Estimates for ideal, clean interfaces

AgI(110) (F-43m) grown on Ca3SnO(110) (Pm-3m) by ML-r2SCAN+rVV10 -> work of separation 1.48 J/m²
BaPd(010) (Cmcm) grown on HfO2(100) (Pca21) by ML-r2SCAN+rVV10 (remark: this method failed a lab check: work of separation) -> work of separation 0.84 J/m²
Ti9Se2(010) (Pbam) grown on Ir(111) (Fm-3m) by ML-r2SCAN+rVV10 -> work of separation 3.95 J/m²
LaMg2(100) (Fd-3m) grown on TiAlN2(001) (P4/mmm) [rock salt (100)] by ML-r2SCAN+rVV10 -> work of separation 1.41 J/m²
Pm-3m YbPd(110) on Pbcn W2C(111) by ML-r2SCAN+rVV10 -> work of separation 2.88 J/m²
TaSi2(0001) with a CuZn(110) overlayer by ML-r2SCAN+rVV10 (remark: this method has passed no lab check, and failed one on pairs that react) -> work of separation 3.13 J/m²
PdTe(10-10) (P63/mmc) grown on PtSb(10-10) (P63/mmc) by ML-r2SCAN+rVV10 -> work of separation 1.48 J/m²
R-3m CdCl2(0001) on P3121 GaAsO4(0001) by ML-r2SCAN+rVV10 -> work of separation 0.35 J/m²
Pm-3m TbHg(100) on Im-3m Ra(110) by ML-r2SCAN+rVV10 -> work of separation 1.26 J/m²
ZrTe(11-20) (P-6m2) grown on V(110) (Im-3m) by ML-r2SCAN+rVV10 -> work of separation 2.83 J/m²
TaAs2(20-1) (C2/m) grown on BaTiO3(11-20) (R3m) by ML-r2SCAN+rVV10 (remark: this method failed a lab check: work of separation) -> work of separation 0.82 J/m²
Ba4As2O(001) (I4/mmm) grown on TcP3(100) (Pnma) by ML-r2SCAN+rVV10 -> work of separation 0.93 J/m²
OsSb2(110) (Pnnm) grown on PbI2(0001) (P63mc) by ML-r2SCAN+rVV10 -> work of separation 0.25 J/m²
SrSb2O6(11-20) (P-31m) grown on CaAl4O7(100) (C2/c) by ML-r2SCAN+rVV10 -> work of separation 1.98 J/m²
P4/mmm CoPt(001) on Cmce LaOS(110) by ML-r2SCAN+rVV10 (remark: this method failed a lab check: work of separation) -> work of separation 1.62 J/m²
R-3 TiNb3O6(10-11) on C2/m AlNbO4(110) by ML-r2SCAN+rVV10 -> work of separation 2.66 J/m²
CaHCl(001) (P4/nmm) grown on IrAs3(100) (Im-3) by ML-r2SCAN+rVV10 -> work of separation 0.24 J/m²
BaAg2(011) (Imma) grown on CuGaSe2(101) (I-42d) by ML-r2SCAN+rVV10 (remark: this method failed a lab check: work of separation) -> work of separation 1.24 J/m²
VNi3(101) (I4/mmm) grown on BaAgSb(11-20) (P63/mmc) by ML-r2SCAN+rVV10 (remark: this method failed a lab check: work of separation) -> work of separation 2.5 J/m²
InSe(0001) (R3m) grown on ZrO2(001) (P42/nmc) by ML-r2SCAN+rVV10 -> work of separation 0.33 J/m²
LuRh2(111) (Fd-3m) grown on TiAl3(001) (I4/mmm) by ML-r2SCAN+rVV10 -> work of separation 4.57 J/m²
Fd-3m PrPt2(110) on P4/mmm TiAl(001) by ML-r2SCAN+rVV10 -> work of separation 4.27 J/m²
Fd-3m YIr2(110) on P-3m1 MgBe2N2(0001) by ML-r2SCAN+rVV10 (remark: this method failed a lab check: work of separation) -> work of separation 2 J/m²
Fm-3m ScSe(100) on F-43m NiMnSb(100) by ML-r2SCAN+rVV10 -> work of separation 1.85 J/m²
Hf5Ge3(10-10) (P63/mcm) grown on LiBr(110) (Fm-3m) by ML-r2SCAN+rVV10 (remark: this method failed a lab check: work of separation) -> work of separation 0.93 J/m²
Pnma SrCO3(100) on P63/mmc Na3P(0001) by ML-r2SCAN+rVV10 -> work of separation 0.79 J/m²
TaP(103) (I41md) grown on MoP2(010) (Cmc21) by ML-r2SCAN+rVV10 -> work of separation 1.7 J/m²
NaYS2(0001) (R-3m) grown on CdS(0001)A (P63mc) by ML-r2SCAN+rVV10 -> work of separation 0.74 J/m²
YNi2(110) (Fd-3m) grown on ZnWO4(010) (P2/c) by ML-r2SCAN+rVV10 (remark: this method failed a lab check: work of separation) -> work of separation 1.87 J/m²
WO2(100) with a Ga(010) overlayer by ML-r2SCAN+rVV10 (remark: this method has passed no lab check, and failed one on pairs that react) -> work of separation 1.48 J/m²
Pd3S(001) (Cmcm) grown on NaInS2(10-14) (R-3m) by ML-r2SCAN+rVV10 (remark: this method failed a lab check: work of separation) -> work of separation 1.28 J/m²
BaNb4O6(100) (P4/mmm) grown on BaTiO3(100) (Amm2) by ML-r2SCAN+rVV10 (remark: this method failed a lab check: work of separation) -> work of separation 3.66 J/m²